A fitted model's guesses for materials that may not exist (not first-principles results)

Calculations on an orthorhombic KRhPtGeAs(011) slab (Imm2) with an ML model of the study of adsorption in HSE06+D4 (starting from r²SCAN's structures) yield an adsorption energy of CH3 by HSE06+D4 of 0.42 eV.
Calculations on a film of zircon-type tantalum borate (110) on cubic germanium (110), lattice match 2 with ML-r²SCAN+rVV10 with HSE06 band edges yield a valence offset (film less substrate) of -4.16 eV.
Calculations on non-crystalline (SiO2)0.699(Al2O3)0.227(TiO2)0.074 with ML-r2SCAN (remark: a learned potential made the glass) yield a formation energy of -2.98 eV/atom.
With ML-r2SCAN, we obtain for a triclinic Ba2Ni4Hf27(-112) slab (P1) an adsorption energy of F by r2SCAN of -3.12 eV.
Calculations on a cubic SrAg(110) slab (Pm-3m) with ML-r2SCAN yield a work function of 2.61 eV.
Calculations on the silver (111)/monolayer gallium telluride contact with ML-r²SCAN+rVV10 yield a unrelaxed work of separation of 0.62 J/m².
Calculations on triclinic KC2O2N5 (P-1) with ML-HSE06 yield an estimated band gap of 3.32 eV.
With ML-r2SCAN, we obtain for LiSrCuO2 (I-4) (temperature: 300) a mean lattice thermal conductivity with one isotope of each element at 300 K by the Boltzmann equation in r2SCAN of 2.95 W/(m K).
With ML-r²SCAN+rVV10, we obtain for the strontium (111)–strontium hafnate (001) (orthorhombic perovskite type) interface (remark: this method failed a lab check) a work of separation of 1.02 J/m².
With ML-r²SCAN+rVV10, we obtain for a tetragonal PbAc2S4(110) slab (I-42d) a surface energy of 0.76 J/m².
Calculations on triclinic Na2BC2O4 (P-1) with ML-PBE0 yield an estimated band gap of 5.55 eV.
Calculations on tetragonal Cu2HgGeS4 (110) covered by cubic iridium (110) with ML-r²SCAN+rVV10 (remark: this method failed a lab check) yield a work of separation of 2.74 J/m².